# Surrogate-model predictions for real and hypothetical materials (not calculations)

| formula | space group | system | theory | remark | result |
|---|---|---|---|---|---|
| cubic HfO$_2$(111) on a zinc-blende ZnTe(110) substrate, coincidence cell 2 | - | - | ML-r2SCAN+rVV10 | this method failed a lab check | work of separation W$_{sep}$ 0.38 J m-2 |
| Sr2TePb2S | Amm2 | - | ML-r2SCAN+rVV10 | - | predicted energy gap 0.00 eV |
| La$_2$PdAl$_3$ | P1 | - | ML-r2SCAN | - | predicted energy gap 0.00 eV |
| BPH6 | R3 | - | ML-r2SCAN and r2SCAN+rVV10 | - | total (electronic + ionic) dielectric constant 4.03 |
| Cu2BeSiTe4 | Pmn21 | Be and Si on each other's sites, charge: 0 | ML-r2SCAN+rVV10 | - | energy cost of swapping two nearby atoms 0.70 eV |
| zinc-blende ZnTe | - | point defect Li$_\text{Zn}$ | ML-r2SCAN+rVV10 with HSE06 band edges | further charges may be stable | (−1/0) charge transition level above the VBM 0.06 eV |
| C$_{24}$H$_{20}$I$_8$N$_2$ | P-1 | (001) slab | ML-r2SCAN+rVV10 | - | surface energy σ 0.12 J m-2 |
| K$_3$Pb$_2$PaS$_6$ | C2/m | - | ML-r2SCAN+rVV10 | - | predicted energy gap 1.86 eV |